Machine-learning estimates, not calculations

{"formula": "elemental silicon", "case": "(Li_i–O_Si) defect complex", "xc": "surrogate HSE06", "remark": "shallow levels aren't counted", "transition level above valence band (0/-1) [eV]": 1.03}
{"formula": "zirconium(IV) silicate", "sg": "No. 141", "case": "(Co_i–N_O) defect complex", "xc": "estimated HSE06", "remark": "shallow levels aren't counted", "transition level above valence band (+4/+3) [eV]": 0.49}